Learned estimates of DFT results for possibly hypothetical materials (not simulated directly).

With ML-HSE06 + spin-orbit coupling, we obtain for the In₀.₀₆₂₅Al₀.₉₃₇₅As₀.₂₅Sb₀.₇₅–Al₀.₈₇₅Ga₀.₁₂₅P₀.₀₆₂₅Sb₀.₉₃₇₅ heterointerface on a (001) GaSb substrate (remark: this method failed a lab check) an electron barrier from the first layer into the second of 0.08 eV.
Calculations on InO (Cmcm) with ML-r2SCAN+rVV10 yield a bulk modulus of 82 GPa.
Calculations on amorphous As40S60 with ML-r2SCAN+rVV10 (remark: a learned potential made the glass) yield a formation energy of -0.05 eV/atom.
Calculations on the O₄Se₃Y₄(013) surface (Amm2) with ML-r2SCAN+rVV10 yield a surface energy of 1.06 J/m².
With ML-DFT (r2SCAN), we obtain for a neutral Hf vacancy defect (Vac_{Hf}) in HfO₂ (Pa3̄) (Hf-rich limit) a formation energy of 15.93 eV.
Calculations on crystalline MoBa deposited on a-ZrO₂, with 4.5 interfacial O atoms per nm² with ML-DFT (r2SCAN) (remark: a learned potential made the glass) yield a unrelaxed work of separation of 2.87 J/m².
With ML-DFT (r2SCAN), we obtain for amorphous Fe73B8Sc10Y9 (remark: a learned potential made the glass) a formation energy of 0.06 eV/atom.
Calculations on MgTmZn (P6̄2m) with ML-r2SCAN+rVV10 yield a formation energy of -0.30 eV per atom.